Estimated by a model fitted to DFT

compound; method; remark; work of separation W_sep [J m-2]
P6422 TaSi2(0001) on P21/m ZrTe3(001); ML-estimated r²SCAN+rVV10; -; 1.36
Fm-3m Au(111) on P-6m2 NbN(10-10); ML-estimated r²SCAN+rVV10; -; 1.16
P63/mmc PtSn(10-10) on F-43m InP(100); ML-estimated r²SCAN+rVV10; this method failed a lab check: work of separation; 1.69
monoclinic NbAs₂(10-1) covered by rhombohedral Ni₃C(10-14); ML-estimated r²SCAN+rVV10; -; 3.1
cubic PtP₂(100) covered by orthorhombic LaYO₃(100); ML-estimated r²SCAN+rVV10; -; 1.53
P-31m Ta2N(0001) on Pnma LaFeO3(110); ML-estimated r²SCAN+rVV10; this method failed a lab check: work of separation; 2.74
Sb(0001)/Ta₃N₅(011) interface; ML-estimated r²SCAN+rVV10; this method failed its lab check; 0.48
cubic Ba₃SnO(111) covered by tetragonal PaAs₂(001); ML-estimated r²SCAN+rVV10; -; 1.35
orthorhombic YF₃(010) covered by NaCl-type InTe(100); ML-estimated r²SCAN+rVV10; this method failed a lab check: work of separation; 0.33
P6/mmm YB2(11-20) on P-6m2 WC(10-10); ML-estimated r²SCAN+rVV10; -; 3.77
cubic Laves phase ScNi₂(100) covered by cubic TaIr₃(100); ML-estimated r²SCAN+rVV10; -; 4.59
P63/mmc C(0001) on Pnnm CuSe2(001); ML-estimated r²SCAN+rVV10; -; 0.28
monoclinic SrGa₄O₇(100) covered by rhombohedral LiRhO₂(10-14); ML-estimated r²SCAN+rVV10; -; 2.09
stannite-type Cu₂CdSnTe₄(101) covered by trigonal Ti₂O(0001); ML-estimated r²SCAN+rVV10; this method failed a lab check: work of separation; 2.73
monoclinic CoGe(100) covered by anti-ThCr2Si2-type Gd₂BiO₂(001); ML-estimated r²SCAN+rVV10; -; 2.62
rhombohedral RbSmO₂(10-14) covered by cubic Laves phase YPt₂(110); ML-estimated r²SCAN+rVV10; this method failed a lab check: work of separation; 1.33